Machine-learning estimates for possibly hypothetical materials (not first-principles results).

Ge₁₄H₁₄Cl₂O₆Sn in C2/c, #15 by ML-HSE06 -> estimated band gap Eg 2.91 eV
Sr₄Ca₂Mg₁₈Ir₃Rh₃ in Fm3̄m, #225 by ML-HSE06 -> estimated band gap Eg 0.00 eV
ScAg5S4 in Immm by ML-HSE06 -> estimated band gap Eg 1.05 eV
Rb₈Li₈Mg₇MoO₁₆ in P1, #1 by ML-HSE06 -> estimated band gap Eg 1.71 eV
RbKZrTe₃ in C2/m, #12 by ML-HSE06 -> estimated band gap Eg 1.60 eV
ordered B₂Se₁.₅S₁.₅ in P6̄2c, #190 by ML-HSE06 -> estimated band gap Eg 2.82 eV
Tl₆PbBr₈ in R3̄, #148 by ML-HSE06 -> estimated band gap Eg 3.60 eV
TlSrClO₆ in P2₁, #4 by ML-HSE06 -> estimated band gap Eg 3.22 eV